ML estimates for materials that may not exist:

ML-r2SCAN gives Sr20Ca6Co4Pd5 (space group C2/m) an intraband plasma frequency of 1.5 eV.